TiC(100)/WSSe monolayer (S side down) by ML-r2SCAN+rVV10 → unrelaxed W_sep 0.43 J/m²
Pt₃Sn(111)/BiOCl monolayer by ML-r2SCAN+rVV10 → unrelaxed W_sep 0.34 J/m²
Co(10-10)/α-In₂Se₃ monolayer (tetrahedral In down) by ML-r2SCAN+rVV10 → unrelaxed W_sep 3.02 J/m²
monolayer MoSSe (S side down) on Sb(0001) by ML-r2SCAN+rVV10 → unrelaxed W_sep 0.26 J/m²
Mo(110)/α-In₂Se₃ monolayer (octahedral In down) by ML-r2SCAN+rVV10 → unrelaxed W_sep 5.16 J/m²
V(100)/SnSe₂ monolayer by ML-r2SCAN+rVV10 → unrelaxed W_sep 7.23 J/m²
monolayer phosphorene on CoSi2(111) by ML-r2SCAN+rVV10 → unrelaxed W_sep 1.28 J/m²
Al(110)/Bi₂Se₃ monolayer by ML-r2SCAN+rVV10 → unrelaxed W_sep 1.12 J/m²